β-Al0.75In0.25GaO3/β-Al1.5In0.5O3 on β-Al1.25In0.5Ga0.25O3(−201)
functional: an ML model of a dielectric-dependent hybrid + spin-orbit coupling
remark: this method failed a lab check
E_c(second layer) - E_c(first layer): 0.51 eV

lanthanum scandate–calcium stannate heterointerface, (001) orientation, at the in-plane lattice constant of NaNbO₃
functional: an ML model of a dielectric-dependent hybrid + spin-orbit coupling
remark: this method failed a lab check
E_c(second layer) - E_c(first layer): -1.95 eV

β-AlGaO₃–β-Al₀.₇₅In₀.₅Ga₀.₇₅O₃ heterointerface, (001) orientation, at the in-plane lattice constant of β-In₀.₂₅Ga₁.₇₅O₃
functional: an ML model of a dielectric-dependent hybrid + spin-orbit coupling
remark: this method failed a lab check
E_c(second layer) - E_c(first layer): -0.69 eV

PbHf₀.₂₅Ti₀.₇₅O₃–sodium tantalate heterointerface, (001) orientation, at the in-plane lattice constant of NdGaO₃
functional: an ML model of a dielectric-dependent hybrid + spin-orbit coupling
remark: this method failed a lab check
E_c(second layer) - E_c(first layer): 0.60 eV

CaSnO3/La0.5Y0.5ScO3 on PbZr0.5Ge0.5O3(001)
functional: an ML model of a dielectric-dependent hybrid + spin-orbit coupling
remark: this method failed a lab check
E_c(second layer) - E_c(first layer): 2.32 eV

β-Al₀.₅In₀.₂₅Ga₁.₂₅O₃–β-AlIn₀.₅Ga₀.₅O₃ heterointerface, (001) orientation, at the in-plane lattice constant of β-Al₁.₅Ga₀.₅O₃
functional: an ML model of a dielectric-dependent hybrid + spin-orbit coupling
remark: this method failed a lab check
E_c(second layer) - E_c(first layer): -0.14 eV

NaTa0.25Nb0.75O3/SrTiO3 on Ca0.5Pb0.5Zr0.5Ge0.5O3(001)
functional: an ML model of a dielectric-dependent hybrid + spin-orbit coupling
remark: this method failed a lab check
E_c(second layer) - E_c(first layer): 0.27 eV

lead hafnate–Ba₀.₅Sr₀.₅HfO₃ heterointerface, (001) orientation, at the in-plane lattice constant of BaSn₀.₅Ti₀.₅O₃
functional: an ML model of a dielectric-dependent hybrid + spin-orbit coupling
remark: this method failed a lab check
E_c(second layer) - E_c(first layer): 1.48 eV

PbTiO3/SrZrO3 on La0.5Bi0.5ScO3(001)
functional: an ML model of a dielectric-dependent hybrid + spin-orbit coupling
remark: this method failed a lab check
E_c(second layer) - E_c(first layer): 2.04 eV

β-AlGaO₃–β-(In₀.₁₂₅Ga₀.₈₇₅)₂O₃ heterointerface, (2̄01) orientation, at the in-plane lattice constant of β-Al₀.₅Ga₁.₅O₃
functional: an ML model of a dielectric-dependent hybrid + spin-orbit coupling
remark: this method failed a lab check
E_c(second layer) - E_c(first layer): -0.95 eV

β-Al0.5Ga1.5O3/β-Al0.5In0.5GaO3 on β-Al0.5Ga1.5O3(001)
functional: an ML model of a dielectric-dependent hybrid + spin-orbit coupling
remark: this method failed a lab check
E_c(second layer) - E_c(first layer): -0.48 eV

barium stannate–La₀.₅Y₀.₅LuO₃ heterointerface, (001) orientation, at the in-plane lattice constant of Ba₀.₅Sr₀.₅ZrO₃
functional: an ML model of a dielectric-dependent hybrid + spin-orbit coupling
remark: this method failed a lab check
E_c(second layer) - E_c(first layer): 3.95 eV